Machine-learning estimates, not calculations

## Ni2Ge(001) deposited on SrCaSn(100)
estimated r2SCAN+rVV10 results
remark: this method failed a lab check: work of separation
W_sep: 1.89 J/m²